Predictions of a model fitted to DFT (not first-principles results).

| Formula | Space group | System | Functional | Result |
|---|---|---|---|---|
| BCr₆Si₁₀Y | #143 | - | ML-r2SCAN meta-GGA | bulk modulus K 165 GPa |
| (010) BaO₆V₂ surface | #62 | from the bulk band edges | ML-r2SCAN meta-GGA | IP 6.9 eV |